Machine-learning estimates, not calculations

When orthorhombic Ag₃Sn(021) grown on hexagonal YCu₅(101̄0) is calculated with ML-r2SCAN+rVV10, the work of separation W_sep is 2.3 J/m2.
We ran ML-r2SCAN+rVV10 on Pd(111) in contact with NaTaO₃(120) (remark: this method failed a lab check: a work of adhesion's change between two substrates) and found that its work of separation W_sep is 0.8 J/m2.